Surrogate-model predictions

At the ML-predicted r2SCAN+rVV10 level, a L21 Co2FeAl(111)/cubic Ir(111) junction shows an interface separation energy of 4.9 J/m2.

According to ML-predicted r2SCAN+rVV10, Cu(111) on a Si2N2O(010) substrate (remark: this method failed its lab check) has a work of interfacial separation per unit area of 1.8 J/m2.